Surrogate-model predictions

Crystal; Symmetry; System; Functional; Migration barrier [eV]
tetragonal ZrO2; P42/nmc; sodium hopping between interstitial positions, 1+ charge state; ML-predicted r2SCAN; 1.98
4H-SiC; P63mc; diffusion of silicon-site hafnium via silicon vacancies, neutral charge state; ML-estimated HSE06; 5.64